Calculated results with some random noise added

{"compound": "baddeleyite-type hafnium(IV) oxide", "system": "magnesium–magnesium complex (MgHf–MgHf)", "method": "approximate DFT-HSE06", "remark": "the host may rearrange around Mg_Hf–Mg_Hf(+1); a lower state of Mg_Hf–Mg_Hf(+1) may be missing; the host may rearrange around Mg_Hf–Mg_Hf(0)", "(+/0) thermodynamic transition level above the valence band edge [eV]": 0.88}
{"compound": "3C-carborundum", "system": "oxygen–vacancy complex (OC–VC)", "method": "approximate DFT-HSE06", "(4+/3+) thermodynamic transition level above the valence band edge [eV]": 0.01}
{"compound": "beta-trisilicon tetranitride", "space_group": "P6_3/m, hexagonal", "system": "carbon–vacancy complex (CSi–VSi)", "method": "approximate DFT-HSE06", "remark": "C_Si–v_Si(+1) can rearrange into a lower defect; the host may rearrange around C_Si–v_Si(+1); C_Si–v_Si can rearrange into a lower defect", "(+/0) thermodynamic transition level above the valence band edge [eV]": 0.79}
{"compound": "monoclinic zirconium(IV) oxide", "space_group": "P2_1/c, monoclinic", "system": "germanium–vacancy complex (GeZr–VO)", "method": "approximate DFT-HSE06", "(2+/0) thermodynamic transition level above the valence band edge [eV]": 2.9}